Compound; Symmetry; Theory; Estimated band gap E_g [eV]
NaLiZn3Cu3Se4S4; P3m1; ML-HSE06; 0.00
Sc2WO6; P2/c; ML-HSE06; 4.71
CeY2UO8; Pmmm; ML-HSE06; 2.87
BaMnPoO6; P312; ML-HSE06 with spin-orbit coupling; 2.86